ML estimates (not simulated directly)

When O_As in ordered ZnSnAs0.5P1.5 in C2 is calculated with ML-HSE06 (remark: further charges may be stable), the acceptor level (0/-) above Ev is 0.89 eV.

When Ba2MgTaO6 in Fm-3m is calculated with ML-r2SCAN, the E_form is -3.05 eV atom⁻¹.

When copper vacancy hopping in FeCu2HgSeS3 in Cmm2 (ion charge: 1, path: the easiest) is calculated with ML-HSE06 on a learned potential's paths, the migration energy is 0.72 eV.

When CuZn(110) on ZnO(10−10) (wurtzite structure) is calculated with ML-r2SCAN+rVV10 (remark: this method failed a lab check), the interface separation energy is 1.44 J m-2.

We ran ML-r2SCAN+rVV10 on amorphous B87K13 oxide (remark: a learned potential made the glass) and found that its formation energy per atom (E_form) is -2.56 eV atom⁻¹.

We ran ML-HSE06+SOC on the SiGe (Ge fraction 0.65625)/SiGe (Ge fraction 0.78125) heterojunction, (001) orientation, at the in-plane lattice constant of Si (remark: this method failed a lab check) and found that its valence band lineup (Si0.34375Ge0.65625 measured from Si0.21875Ge0.78125) is -0.13 eV.

We ran ML-r2SCAN+rVV10 on orthorhombic PtGe (001) on a hexagonal MoTe2 (0001) substrate (remark: this method failed a lab check) and found that its work of separation per unit area is 0.53 J m-2.

We ran ML-r2SCAN on largely disordered LaRu on amorphous Al2O3 with 4.5 O/nm² between them (remark: a learned potential made the glass; this method failed a lab check) and found that its effective work function (EWF) is 3.06 eV.

We ran ML-HSE06 on Cu3Pd4 in C2/m and found that its predicted E_gap is 0.00 eV.

We ran ML-r2SCAN on Sc2Pd3AuSb4 in P-4m2 and found that its predicted E_gap is 0.00 eV.

When NaCa2F5 in Cmcm is calculated with ML-r2SCAN+rVV10, the effective mass of holes is 6.7 m_e.

When the La0.5Bi0.5InO3/BiYO3 heterojunction, (001) orientation, at the in-plane lattice constant of BiScO3 is calculated with an ML model of a dielectric-dependent hybrid+SOC (remark: this method failed a lab check), the valence band lineup (La0.5Bi0.5InO3 measured from BiYO3) is -0.37 eV.

When the (10-1) surface of Mg4Sc2Nb2S3O9 in P21/c (from the bulk band edges) is calculated with ML-HSE06, the E_vac − E_VBM is 5.90 eV.

When the (0001) face of KCdP3O9 in P-6c2 (from the bulk band edges) is calculated with ML-r2SCAN, the E_vac − E_VBM is 6.00 eV.

When Rb2Sb in Pnma is calculated with ML-r2SCAN+rVV10, the conduction-band effective mass is 0.38 m_e.

When MgAl2Si in P4/mmm is calculated with ML-r2SCAN, the plasma energy is 9.69 eV.

We ran ML-r2SCAN on amorphous Hf78Al12Ti10 oxide (remark: a learned potential made the glass) and found that its static dielectric constant ε0 is 18.7.

When W3SbSe5 in Pm is calculated with ML-r2SCAN+rVV10, the predicted E_gap is 0.00 eV.

We ran ML-r2SCAN on BaFeCoP2 in I-4m2 and found that its plasma energy is 2.64 eV.

When the (001) face of stannite Cu2ZnGeTe4 is calculated with an ML model of the study of adsorption in HSE06+D4 (starting from r2SCAN's structures), the energy change on sulfur adsorption using the HSE06 hybrid functional with Grimme's D4 dispersion is 0.73 eV.

When an InGaAs2 channel with an amorphous Al0.7Y0.3O1.5 dielectric is calculated with ML-r2SCAN with hybrid band edges (remark: a learned potential made the glass; this method failed a lab check), the electron tunneling barrier is 2.95 eV.

When the (111) face of sodium pentazolate in Pnma is calculated with ML-r2SCAN, the E_vac − E_VBM is 6.35 eV.

We ran ML-RPBE on the (116) face of Ca2In10Ag3Rh in I4/mmm and found that its adsorption energy of CH3 calculated with the RPBE functional is 0.89 eV.

We ran ML-r2SCAN and r2SCAN+rVV10 on Ba2Mg2BiAsO in C2/c and found that its static dielectric constant is 17.6.

When K2PdBr2Cl4 in I4/mmm is calculated with ML-r2SCAN, the predicted E_gap is 0.91 eV.

We ran ML-r2SCAN+D4 on the (0001) face of Hg9In2Ge4F24 in P-3 and found that its E_vac − EF is 4.32 eV.

When IrSn on Si(110) is calculated with ML-r2SCAN with HSE06 band edges (remark: this method failed a lab check), the Schottky barrier Φn is 0.64 eV.

We ran ML-r2SCAN+rVV10 on hexagonal Si3N4 (10-10) on a cubic Xe (110) substrate (remark: this method failed a lab check) and found that its work of separation per unit area is 0.19 J m-2.

When C4H6CuN3 in I-42d is calculated with ML-r2SCAN+rVV10, the conduction-band effective mass is 2.74 m_e.

We ran ML-HSE06 on La3Fe2ThHO3 in Pmm2 and found that its E_form is -1.84 eV atom⁻¹.

When trigonal La2O3 (0001) covered by antifluorite Rh2P (110) is calculated with ML-r2SCAN+rVV10 with HSE06 band edges (remark: this method failed a lab check), the Schottky barrier Φn is 2.51 eV.

We ran ML-r2SCAN+rVV10 with HSE06 band edges on V_Rb in RbSbS2 in C2/c (in the growth limit that most favours this defect) (remark: further charges may be stable) and found that its E_form (EF at midgap) is 0.23 eV.